Values estimated by a neural network for known or invented materials (not calculations)

According to ML-r2SCAN+U shifted to the HSE06 gap, NiMnBi₂O₆ (R3) has a direct absorption onset at α = 1 μm⁻¹ of 2.52 eV.
According to ML-r2SCAN+rVV10 shifted to the HSE06 gap, N₈H₂₄InPSi₂ (P1̄) has a direct absorption onset at α = 1 μm⁻¹ of 4.83 eV.
At the ML-r2SCAN shifted to the HSE06 gap level, Y3Ti2SbO11 (P-1) shows a direct absorption onset at α = 1 μm⁻¹ of 4.89 eV.
At the ML-r2SCAN+U+rVV10 shifted to the HSE06 gap level, C₂H₇Na₂AsO₁₃Sn₂ (Pca2₁) shows a direct absorption onset at α = 1 μm⁻¹ of 5.50 eV.
According to ML-r2SCAN+rVV10 shifted to the HSE06 gap, Cs₂Ga₂Se₃ (C2/m) has a direct absorption onset at α = 1 μm⁻¹ of 2.18 eV.
According to ML-r2SCAN shifted to the HSE06 gap, Sr2Ga2S5 (P-3m1) has a direct absorption onset at α = 1 μm⁻¹ of 2.23 eV.
According to ML-r2SCAN+U shifted to the HSE06 gap, MgCr₂PaO₆ (P1) has a direct absorption onset at α = 1 μm⁻¹ of 2.49 eV.
At the ML-r2SCAN+rVV10 shifted to the HSE06 gap level, CsTl₂Ru₃S₆ (P2₁) shows a direct absorption onset at α = 1 μm⁻¹ of 1.29 eV.